Surrogate-model predictions:

We ran ML-r2SCAN+rVV10 with HSE06 band edges on I4/m Zr5Te4(110) on F-43m CdTe(110) (remark: this method failed a lab check) and found that its E_c − E_F at the interface is 0.13 eV. When Sc2TiO5 [#62] is calculated with ML-r2SCAN, quasi-harmonic to first order, the r2SCAN-calculated average linear thermal expansivity at T = 300 K is 7.7 ppm/°C. We ran ML-DFT-r2SCAN on the Ca6Pd2Ag(111) surface [#99] and found that its workfunction is 2.85 eV. We ran ML-PBE0 on Na2CuHf(TaO4)2(SO4) [#9] (remark: without LO-TO splitting) and found that its highest-frequency Γ mode without LO–TO splitting is 1168 cm^-1.